Estimated by a model fitted to DFT

Within estimated HSE06 hybrid DFT, the Ta_Ga–Li_i complex in GaP is found to have a binding energy (positive if they attract) (Fermi level at the valence band's top) of -0.67 eV.